Approximate values from a learned model for materials that may not exist (not calculations):

Calculations on C16H16Br2O4S2 in C2/c, monoclinic with ML-r2SCAN+rVV10 yield a hole effective mass of 6.0 m0.
With ML-DFT-r2SCAN, we obtain for RbAuN12 in C2/c, monoclinic a hole effective mass of 8.0 m0.
Calculations on Rb2InNpO6 in Fm-3m with ML-DFT-r2SCAN yield a hole effective mass of 2.68 m0.
With ML-r2SCAN+U, we obtain for TiSc2YO6 in Aem2, orthorhombic a hole effective mass of 14.1 m0.
Calculations on Na2K3CsCl6 in C2/m, monoclinic with ML-r2SCAN+rVV10 yield a hole effective mass of 4.6 m0.
With ML-r2SCAN+rVV10, we obtain for NaS2IO8 in I-43m a hole effective mass of 11.1 m0.
With ML-r2SCAN+rVV10, we obtain for Rh2S2BrCl in P1, triclinic a hole effective mass of 1.78 m0.
Calculations on Rb2CdO2 in P21/c with ML-DFT-r2SCAN yield a hole effective mass of 7.3 m0.
Calculations on ScSr3As3 in P21/c, monoclinic with ML-r2SCAN+rVV10 yield a hole effective mass of 2.52 m0.
Calculations on PtCu2O4 in P4322, tetragonal with ML-DFT-r2SCAN yield a hole effective mass of 6.0 m0.
With ML-DFT-r2SCAN, we obtain for HfGa2O5 in P63/mmc, hexagonal a hole effective mass of 2.35 m0.
With ML-DFT-r2SCAN, we obtain for Mg2As2O7 in P21 a hole effective mass of 8.5 m0.